Estimates for ideal, clean interfaces

| compound | method | remark | work of separation W_sep [J/m^2] |
|---|---|---|---|
| NaTl-type LiGa (111) deposited on cubic TbHg (100) | ML-predicted r²SCAN+rVV10 | - | 1.79 |
| orthorhombic V2B3 (010) deposited on monoclinic Ga2Se3 (010) | ML-predicted r²SCAN+rVV10 | this method failed a lab check: work of separation | 2.2 |